compound, functional, remark, valence offset (film less substrate) [eV]
BaNiO3(10-10)/CaSnF6(01-12), ML-r2SCAN+rVV10 with HSE06 band edges, -, 4.88
"TiS3(001)/AlF3(10-14), lattice match 2", ML-r2SCAN+rVV10 with HSE06 band edges, -, 6.90
Cu3NbSe4(110)/GaP(100), ML-r2SCAN+rVV10 with HSE06 band edges, -, -0.48
RbPrSe2(10-11)/Sr2NI(10-14), ML-r2SCAN+rVV10 with HSE06 band edges, 4f levels left out, -0.98
Pnna GeAsSe(001) on P-3m1 CaMg2As2(0001), ML-r2SCAN+rVV10 with HSE06 band edges, -, -1.74
MgAl2O4(100)/Bi12GeO20(100), ML-r2SCAN+rVV10 with HSE06 band edges, -, -1.13
Mg2NF(001)/KYS2(10-14), ML-r2SCAN+rVV10 with HSE06 band edges, -, 0.34
F-43m AlSb(110) on F-43m ScAuSn(100), ML-r2SCAN+rVV10 with HSE06 band edges, -, -0.95
"Cmc21 SrBi2Ta2O9(100) on R-3 BiI3(01-12), fit 3", ML-r2SCAN+rVV10 with HSE06 band edges, -, -1.73
TeO3(01-12)/GeSb2Te4(0001), ML-r2SCAN+rVV10 with HSE06 band edges, -, -3.02
RbLaO2(0001)/TmN(100), ML-r2SCAN+rVV10 with HSE06 band edges, 4f levels left out, 0.66
"KNdTe2(10-14)/hexagonal MoTe2(0001), lattice match 2", ML-r2SCAN+rVV10 with HSE06 band edges, 4f levels left out, 0.34
"P21/m V2O5(001) on Fd-3m Ge(100), fit 3", ML-r2SCAN+rVV10 with HSE06 band edges, -, -2.50
MgGeAs2(001)/cubic GaN(110), ML-r2SCAN+rVV10 with HSE06 band edges, -, 1.56
C2/m AlNbO4(110) on P21/c La2SiO5(100), ML-r2SCAN+rVV10 with HSE06 band edges, -, -0.31
Zr3GeO8(001)/Fe2O3(10-11), ML-r2SCAN+rVV10 with HSE06 band edges, -, -1.13
C2/m Sc2Si2O7(110) on P-4m2 Ga2AsP(100) [zincblende (110)], ML-r2SCAN+rVV10 with HSE06 band edges, -, -3.76
P21/m ZrS3(001) on I-42d ZnCN2(100), ML-r2SCAN+rVV10 with HSE06 band edges, -, -0.29
SrO(100)/MnPS3(001), ML-r2SCAN+rVV10 with HSE06 band edges, -, 1.41
Imma Zn2SnO4(001) [spinel (100)] on F-43m CdTe(100), ML-r2SCAN+rVV10 with HSE06 band edges, -, -1.88
Fm-3m LiBr(100) on I4mm Pb2ZrTiO6(110) [perovskite (100)], ML-r2SCAN+rVV10 with HSE06 band edges, -, -0.05
C2/c SrSiO3(10-1) on Fm-3m ScN(100), ML-r2SCAN+rVV10 with HSE06 band edges, -, -3.99
KI(100)/Bi2O3(010), ML-r2SCAN+rVV10 with HSE06 band edges, -, -0.13
KCl(100)/GaP(110), ML-r2SCAN+rVV10 with HSE06 band edges, -, -2.60